Output of a DFT surrogate for materials that may not exist (not first-principles results)

ML-r²SCAN0 gives BiF6Sb in Pmn21, No. 31 (remark: without LO-TO splitting) a highest zone-center phonon frequency of 576 cm-1.
ML-r²SCAN gives a-GaHfON (22.1 at.% Ga, 16.7 at.% Hf, 50.1 at.% O and 11 at.% N) (remark: a learned potential made the glass) a static dielectric constant of 15.9.
ML-r²SCAN predicts that C2MgN2Zr3 in R-3m, No. 166 has a phonon-limited resistivity at 300 K of 43.3 μΩ cm.
ML-r²SCAN+rVV10 predicts that CsCu2NbRb4STe5 in C2, No. 5 has a formation energy of -0.93 eV/atom.
ML-r²SCAN gives a neutral Vac_O center in CdGeO3 in R3c, No. 161 (at the O-rich extreme) a formation energy of 3.96 eV.
ML-r²SCAN+U predicts that Bi2FeO8Se3 in P-1, No. 2 (remark: without LO-TO splitting) has a highest zone-center phonon frequency of 747 cm-1.
ML-r²SCAN predicts that Bi-Mo-Si amorphous alloy (24 at.% Mo and 11 at.% Si, balance Bi) (remark: a learned potential made the glass) has a density of 8.71 g/cm³.
ML-r²SCAN+rVV10 gives Fm-3m SrSe(100) on I-42d CdSnAs2(110), fit 3 (remark: this method failed a lab check) a work of separation of 0.39 J/m².
ML-r²SCAN predicts that Ag7F20LiSc4 in C2, No. 5 has an estimated band gap of 2.50 eV.
ML-r²SCAN predicts that amorphous Si68Dy16Al16 oxynitride with 40% N (remark: a learned potential made the glass) has a formation energy of -2.21 eV/atom.
an ML model of the study of a defect (r²SCAN, against HSE06's band edges) predicts that a Ni_Cd center in As4CdSi2Zn in I-4, No. 82 (remark: further charges may be stable) has a defect's formation energy in mid-gap, under the growth that favours it of 0.92 eV.
ML-r²SCAN gives AgCu2Sc2 in I4/mmm, No. 139 a phonon-limited resistivity at 300 K of 17.4 μΩ cm.
ML-r²SCAN+rVV10 predicts that AmCaDyS2Se2 in C2/c, No. 15 (remark: without LO-TO splitting) has a highest zone-center phonon frequency of 277 cm-1.
ML-r²SCAN gives UZr4N4 in I4/m a shear modulus of 116 GPa.
ML-HSE06 + spin-orbit coupling predicts that the InSb/Ga0.4375Al0.5625Sb heterojunction, coherently strained to (001)-oriented GaSb (remark: this method failed a lab check) has an electron barrier from the first layer into the second of 0.59 eV.
ML-r²SCAN gives Al4C5Sc2 in R-3m, No. 166 a formation energy of -0.34 eV/atom.